{"formula": "orthorhombic calcium aluminum neptunium oxide (Ca2AlNpO6)", "sg": "Imm2, #44", "xc": "ML-DFT (r2SCAN)", "CBM effective mass [m₀]": 9.3}
{"formula": "orthorhombic La2In3Fe5Co3Ag", "sg": "Cmcm, #63", "xc": "ML-DFT (r2SCAN)", "modulus of rigidity [GPa]": 36.3}
{"formula": "AuTi on amorphous ZrO2 with 4.5 O/nm² between them", "xc": "ML-DFT (r2SCAN)", "remark": "a learned potential made the glass", "unrelaxed work of separation [J/m2]": 3.80}
{"formula": "CsNdV2O7", "sg": "P4/mmm", "xc": "ML-DFT (r2SCAN)", "CBM effective mass [m₀]": 1.74}
{"formula": "SbCu23GaSe7S32", "sg": "P-42m", "xc": "ML-r²SCANh", "estimated band-gap energy [eV]": 0.00}
{"formula": "K6Nb4Ni3Rh2O18", "sg": "P21", "xc": "ML-r²SCAN+U+rVV10", "modulus of rigidity [GPa]": 61}
{"formula": "cubic nickel aluminum germanide (NiAlGe)", "sg": "F-43m, #216", "case": "neutral vacant Ni site, Ni-rich conditions", "xc": "ML-DFT (r2SCAN)", "formation energy E_f [eV]": 1.45}
{"formula": "V(110) on Mo-ended MoC(0001) (tungsten carbide structure)", "xc": "ML-r²SCAN+rVV10", "remark": "this method failed a lab check", "work of interfacial separation per unit area [J/m2]": 5.40}
{"formula": "orthorhombic LiBI4", "sg": "Cmcm, #63", "xc": "ML-hybrid DFT (HSE06)", "estimated band-gap energy [eV]": 3.52}
{"formula": "monolayer HfS2 on Pt3Sn(111)", "xc": "ML-r²SCAN+rVV10", "unrelaxed work of separation W_sep [J/m2]": 0.82}
{"formula": "CdZn3S4", "sg": "P-43m", "case": "S vacancy", "xc": "ML-DD-RSH-CAM", "remark": "further charges may be stable", "(0/1-) acceptor level above the valence band [eV]": 3.42}
{"formula": "Ce5Cr2S12", "sg": "C2/m", "case": "(110) surface", "xc": "ML-RPBE", "ΔE_OOH* (RPBE) [eV]": 3.42}
{"formula": "ScPtSb", "sg": "P-62m", "xc": "ML-PBEsol+SOC", "room-temperature resistivity [micro-ohm cm]": 68}
{"formula": "hexagonal potassium titanium oxide (K2Ti4O9)", "sg": "P63/m, #176", "xc": "ML-DFT (r2SCAN)", "heat of formation [eV per atom]": -3.12}
{"formula": "rhombohedral calcium titanium oxide (Ca4TiO6)", "sg": "R-3c, #167", "xc": "ML-DFT (r2SCAN)", "high-frequency dielectric constant": 4.10}
{"formula": "Pbca PdS2(001) on P21/m In6S7(101)", "xc": "ML-r²SCAN+rVV10 with HSE06 band edges", "hole barrier from PdS2 into In6S7 [eV]": -0.22}